Crystal	Space group	Case	Method	Ionization energy [eV]
cubic MgGa₂O₄	Fd-3m	(100)-oriented surface	ML-r2SCAN+rVV10	6.42
NaLu2CuSe4	P21/c	(011) surface	ML-r²SCAN	4.61
monoclinic Bi₂TiS₅	P2₁/c	(10-2)-oriented surface	ML-r²SCAN	5.81
orthorhombic Ba₃TaP₃O	Pnma	(001)-oriented surface	ML-r2SCAN+rVV10	3.32